Provenance: each value below was estimated by a machine-learned model emulating the named method, and none was calculated or measured. Some random noise has been added.

Going by ML-HSE06, the total neutral-cluster binding energy for a vacancy decorated with two Se and one Ge on adjacent substitutional sites in silicon should be 6.01 eV.
The predicted neutral-state binding energy for a pair of adjacent defects in Ge (Fd-3m) comprising an interstitial Ta atom and a single Na atom replacing Ge, using ML-HSE06, is 2.5 eV.
Method: ML-HSE06; property: binding energy (neutral pair relative to its separate neutral parts, positive if bound); structure: Sn occupying one Si site with a vacancy left by a missing Si atom as its nearest neighbour in SiGe; value: about 0.6 eV.
The ML-HSE06 data give the binding energy of the added interstitial for Si (Fd-3m) containing the S interstitial attached to a vacancy decorated with four Mg on adjacent substitutional sites (remark: all defects neutral) as about 4.60 eV.
This section concerns a dopant-vacancy complex of composition SiGa3V in Ge (Fd-3m), whose total neutral-cluster binding energy in ML-HSE06 is 1.86 eV.
For a system consisting of a complex of interstitial Co and Fe on a host lattice site at nearest-neighbour separation in Ge (Fd-3m) (remark: all defects neutral), the ML-HSE06 defect-pair binding energy is 1.4 eV.
In the case of SiGe, ordered as zinc blende (the real alloy is random) containing substitutional S on the Ge site and an interstitial Al atom as nearest neighbours, the pair stabilization energy (energy saved by combining two neutral defects into a neutral complex) from ML-HSE06 is 2.32 eV.
The neutral binding energy (referenced to the two isolated neutral defects, positive if pairing is favoured) for a pair of adjacent defects in SiGe, ordered as zinc blende (the real alloy is random) comprising vanadium on the Si sublattice and Pd occupying one Si site, according to ML-HSE06, is 1.5 eV.
ML-HSE06 | C on a host lattice site as a nearest neighbour of Se substituting for Ge in Ge | pair stabilization energy (energy saved by combining two neutral defects into a neutral complex) | 1.26 eV
Here the neutral binding energy (referenced to the two isolated neutral defects, positive if pairing is favoured) for a vacancy on the Ge sublattice next to a single vanadium atom replacing Si in SiGe is given by ML-HSE06 as 2.4 eV.
The ML-HSE06 functional places the binding energy of the added interstitial for the Cu_i defect trapped by a dopant-vacancy complex of composition TeV in germanium (remark: all defects neutral) at 3.3 eV.
Note that the ML-HSE06 pair binding energy (energy of the isolated neutral defects minus that of the neutral pair) for SiGe with interstitial Cu sitting right next to C substituting for Ge is 0.1 eV.
This section concerns a defect pair in Si with Ag at an interstitial site next to interstitial Sc, whose defect-pair binding energy (all species neutral, positive for attraction) in ML-HSE06 is 0.8 eV.
The predicted sequential binding energy (energy with which the preformed neutral cluster holds one further neutral interstitial) for a dopant-vacancy complex of composition Bi4V in silicon after capturing Al at an interstitial site, using ML-HSE06, is 0.93 eV.
We report the ML-HSE06 binding energy (cost of moving the two defects far apart, all species neutral) for one Sb atom in place of a host Ge atom paired with one Zn atom in place of a host Ge atom at nearest-neighbour distance in SiGe, ordered as zinc blende (the real alloy is random) as 0.94 eV.
What does ML-HSE06 give for the binding energy (cost of moving the two defects far apart, all species neutral) of a pair of adjacent defects in SiGe (F-43m) comprising the Zr interstitial and Zn occupying one Si site? 2.0 eV.
For the nearest-neighbour pair of substitutional Mg on the Ge site and interstitial F in Ge (Fd-3m), ML-HSE06 gives the binding energy (energy released when two neutral defects form a neutral pair) as 1.9 eV.
